Surrogate-model predictions

At the estimated r2SCAN+rVV10 level, MnIr(110) deposited on RbErS2(0001) (remark: this method failed a lab check: work of separation) shows a W_sep of 0.37 J/m2.
At the estimated r2SCAN+rVV10 level, ZrGe(110) deposited on perovskite CaSnO3(100) (remark: this method failed a lab check: work of separation) shows a W_sep of 2.35 J/m2.
At the estimated r2SCAN+rVV10 level, BaAg2(011) deposited on LuNiSb(110) (remark: this method failed a lab check: work of separation) shows a W_sep of 1.6 J/m2.
At the estimated r2SCAN+rVV10 level, Au(111) deposited on Ca3VN3(100) (remark: this method failed a lab check: work of separation) shows a W_sep of 1.25 J/m2.
According to estimated r2SCAN+rVV10, the CuZn(110)/fluorite-type CeO2(111) interface (remark: this method failed a lab check: a work of adhesion's change between two substrates) has a W_sep of 1.28 J/m2.
According to estimated r2SCAN+rVV10, Fm-3m RbBr(100) on Pm-3m Ca3PN(100) has a W_sep of 0.42 J/m2.
According to estimated r2SCAN+rVV10, Au(110) deposited on Pd7Se2(001) has a W_sep of 2.31 J/m2.
According to estimated r2SCAN+rVV10, Aea2 Si2CN4(100) on P4/mbm KAlF4(001) has a W_sep of 0.17 J/m2.
At the estimated r2SCAN+rVV10 level, HfIr3(111) deposited on HfSe2(0001) (remark: this method failed a lab check: work of separation) shows a W_sep of 1.38 J/m2.
According to estimated r2SCAN+rVV10, PtSb(10-11) deposited on KPrTe2(0001) (remark: this method failed a lab check: work of separation) has a W_sep of 0.48 J/m2.
At the estimated r2SCAN+rVV10 level, PaAs2(001) deposited on AlSb(100) (remark: this method failed a lab check: work of separation) shows a W_sep of 0.81 J/m2.
At the estimated r2SCAN+rVV10 level, Pt(001) on Ti2N(110) (anti-rutile structure) (remark: this method has passed no lab check, and failed one on pairs that react) shows a W_sep of 5.18 J/m2.